Estimates for ideal, clean interfaces

Crystal & Functional & Remark & Work of separation W_sep [J m⁻²] \\
\hline
film of LaNi2 (100) on Ta6S (10-1) & ML-predicted r2SCAN+rVV10 & - & 3.24 \\
film of SrS2 (001) on ZnSe2 (100) & ML-predicted r2SCAN+rVV10 & - & 0.65 \\
P63/mmc Zn(10-10) on Pm-3n Nb3Au(100) & ML-predicted r2SCAN+rVV10 & - & 3.2 \\
film of Be (10-11) on KCuO2 (010) & ML-predicted r2SCAN+rVV10 & this method failed a lab check: work of separation & 0.33 \\